Rough figures, taken from calculations and perturbed at random

According to approximate hybrid DFT (HSE06), a Ti substitutional on Hf paired with the O vacancy (Ti_Hf–V_O) in HfO2 (hafnium oxide) (Pca2_1, orthorhombic) has a (2+/1+) thermodynamic transition level above the valence band edge of 3.42 eV.

At the approximate hybrid DFT (HSE06) level, O on C's site next to S on C's site in C (Fd-3m) (remark: O_C–S_C(0) has rearranged away from the named sites) shows a (1+/0) thermodynamic transition level above the valence band edge of 1.98 eV.